Surrogate-model predictions for known or invented materials (not first-principles results):

Calculations on V₆La₁₃ in P6₃/m with ML-r2SCAN+U yield an estimated band gap of 0.0 eV.

With ML-DFT-r2SCAN, we obtain for Hf2TiTc in P321 an estimated band gap of 0.0 eV.